Machine-learning estimates, not calculations

[ML-HSE06] monoclinic ZrO2, Cr_i-Ni_i complex: binding energy when E_F lies at mid-gap = 0.04 eV
[ML-predicted HSE06] alpha-quartz SiO2 (P3221), nearest-neighbor pair of a H atom at an interstitial site and a vacancy on the Si site: binding energy of the neutral pair = 4.84 eV
[ML-predicted HSE06] bixbyite In2O3, substitutional Te on the O site paired with the I_O substitutional defect at nearest-neighbour distance: binding energy for I_O(+1) + Te_O(0) → I_O–Te_O(+1) = 0.29 eV
[surrogate HSE06] zinc-blende CdTe, Be on Cd's site next to a vacancy of Te: energy released by the reaction Be_Cd(0) + v_Te(0) → Be_Cd–v_Te(0) = 0 eV
[ML-HSE06] ferroelectric orthorhombic HfO2, Se on O's site next to Ti on Hf's site: binding energy for E_F pinned at the conduction band's bottom = 0.3 eV
[surrogate HSE06] CaF2 (Fm-3m), In substituting for Ca next to substitutional Cl on the F site: binding energy for Cl_F(0) + In_Ca(-1) → Cl_F–In_Ca(-1) = 0.7 eV
[ML-estimated HSE06] bulk 2H-MoS2, phosphorus substituting for molybdenum paired with a Re_Mo substitution: binding energy (positive if they attract) (Fermi level at the valence band's top) = 0.1 eV
[estimated HSE06] 4H-SiC, Cl atom at an interstitial site beside a C interstitial: pair binding energy at total charge +1 = 1.96 eV
[estimated HSE06] wurtzite AlN, Ta on Al's site next to Y on Al's site: binding energy at E_F = the conduction band's bottom = 0.6 eV
[ML-estimated HSE06] silicon, S on Si's site next to interstitial Mn: stabilization energy of the pair in S_Si(+1) + Mn_i(+1) → S_Si–Mn_i(+2) = 0.78 eV
[ML-predicted HSE06] zinc-blende SiGe, substitutional Na on the Ge site immediately neighbouring one P atom in place of a host Ge atom, an ordered alloy: binding energy (positive if they attract) (Na_Ge(-2) + P_Ge(+1) → Na_Ge–P_Ge(-1)) = 0.95 eV
[ML-estimated HSE06] rock-salt MgO, Zn occupying one Mg site paired with Ga on the Mg sublattice at nearest-neighbour distance: defect-pair binding energy for Ga_Mg(-1) + Zn_Mg(0) → Ga_Mg–Zn_Mg(-1) = 0.2 eV
[ML-HSE06] diamond, nearest-neighbour configuration of As substituting for C and a single Cl interstitial: association energy for As_C(+1) + Cl_i(0) → As_C–Cl_i(+1) = 0.06 eV
[estimated HSE06] orthorhombic Si2N2O, As on the O site paired with a Ge atom occupying a Si site: neutral binding energy = 0.53 eV
[ML-estimated HSE06] cuprite Cu2O, Y-on-Cu substitution directly beside the Cl-on-O substitution: fixed-charge binding energy for Cl_O(-1) + Y_Cu(+2) → Cl_O–Y_Cu(+1) = 1.28 eV
[ML-predicted HSE06] B4 ZnO, extra Mn atom between lattice sites with Ba substituting for Zn as its nearest neighbour: binding energy of the +1 complex = 0.08 eV
[ML-HSE06] quartz-type GeO2, Lu on Ge's site next to S on O's site: reaction energy gain for Lu_Ge(0) + S_O(0) → Lu_Ge–S_O(0) = 1.44 eV
[ML-estimated HSE06] bulk hexagonal BN, Zr_B-Mn_i complex: binding energy (Fermi level at mid-gap) = 0.75 eV
[estimated HSE06] InGaZnO4 (P2/m), one Zr atom in place of a host Ga atom as a nearest neighbour of Ti occupying one Zn site, an ordered alloy: binding energy, neutral complex from neutral partners = -0.46 eV
[ML-HSE06] zinc-blende InP (F-43m), Cu on In's site next to Si on P's site: binding energy (positive if they attract) (Cu_In(0) + Si_P(-1) → Cu_In–Si_P(-1)) = 0.69 eV
[surrogate HSE06] rutile (TiO2), C_O-Ga_Ti complex: neutral-state association energy = 2.75 eV
[ML-estimated HSE06] beta-Ga2O3, first-neighbour pair formed by an extra Cr atom between lattice sites and a single Cl interstitial: pair binding energy (Cl_i(-1) + Cr_i(+1) → Cl_i–Cr_i(0)) = 0.95 eV
[estimated HSE06] litharge-type SnO, C_i-Fe_i pair: neutral binding energy = 0.88 eV
[surrogate HSE06] corundum (Al2O3), Cd on Al's site next to interstitial Al: complex binding energy for total charge +2 = 1.94 eV